Values estimated by a neural network for known or invented materials (not first-principles results):

| crystal | space group | case | method | remark | result |
|---|---|---|---|---|---|
| U3Pd2Ru4Pt2Au | P4/mmm | (001) surface | ML-DFT (r2SCAN) | - | work function Φ 4.7 eV |
| Zr13Te62S25 glass (at.%) | - | - | ML-r2SCAN+rVV10 | a learned potential made the glass | tensile modulus 22 GPa |
| MgTiO3(0001) (R-3)/PbTiO3(100) (Pm-3m) stack | - | - | ML-r2SCAN+rVV10 with HSE06 band edges | - | hole barrier from the film into the substrate -1.6 eV |
| IrPt2Zn3 | Cmmm | - | ML-DFT (r2SCAN) | - | enthalpy of formation -0.5 eV/atom |
| Nb2SnBaO8 | C2/m | - | ML-DFT (r2SCAN) | - | average electron effective mass 1.9 m_e |
| Rh(111) (Fm-3m) on an As2Se3(010) (P21/c) substrate | - | - | ML-r2SCAN+rVV10 with HSE06 band edges | this method failed a lab check | Ec − EF at the interface 1.2 eV |
| 1L-WSi2N4 on a RuO2(110) electrode | - | - | ML-r2SCAN+rVV10 | - | work of separation without relaxation 0.4 J m-2 |
| Cu5Ni3Pr2 | Ibam | - | ML-DFT (r2SCAN) | - | bulk resistivity at room temperature 32 μΩ cm |